Approximate values: calculated results with some random noise added.

Modelling the Sn-on-Ga or Sn-on-In substitutional defect at the interface of In0.5Ga0.5As on (001) InP (1.43×10¹⁴ per cm²) with approximate HSE06 hybrid DFT, one finds that the energy of segregation to the interface from within In0.5Ga0.5As is about -0.02 eV.
System: Te_As at the In0.5Al0.5As/In0.5Ga0.5As(001) interface (1.44×10¹⁴ per cm²); functional: approximate HSE06 hybrid DFT; energy of segregation to the interface from within In0.5Ga0.5As: 0.0 eV.
Question: For Si0.5Ge0.375Sn0.125/SiGe (Ge content 50%) grown on Si0.5Ge0.5(001), what is the barrier height for holes going from Si0.5Ge0.375Sn0.125 to Si0.5Ge0.5 in approximate HSE06 with spin–orbit coupling? Answer: about 0.2 eV.
The binding energy for neutral defects (energy released on pairing) that approximate HSE06 hybrid DFT assigns to the Sc-Fe pair (Sc_Ga–Fe_Ga) in hexagonal gallium(III) nitride is 0.03 eV.
In the case of 4H SiC(10-10) deposited on cubic ZnGa2O4(111), the work of separation (WoS) from approximate r2SCAN+rVV10 is about 3.37 J m-2.
The approximate HSE06 hybrid DFT ΔEm ([0 0 1] direction) for Ti migration by the vacancy mechanism in HfO2 (Pca21, polar orthorhombic, on Hf's site, paired with a vacancy of Hf, charge -4) is about 2.90 eV.
We report the approximate r2SCAN+rVV10 with HSE06 band edges barrier height for electrons going from WS2 to PtSe2 for PtSe2 on WS2 as -0.25 eV.
According to approximate r2SCAN meta-GGA, the transition level (6+/4+) above Ev for the Sn-S pair (Sn_Hf–S_O) in monoclinic hafnia (P21/c) (remark: the host may rearrange around S_O–Sn_Hf(+6); S_O–Sn_Hf(+6) may not be converged; a level of S_O–Sn_Hf may be missing) equals about 0.59 eV.
Method: approximate r2SCAN meta-GGA; property: energy of vacancy formation; structure: vacancy-assisted diffusion of substitutional Sn on Ni sites in fcc nickel; value: 1.40 eV.
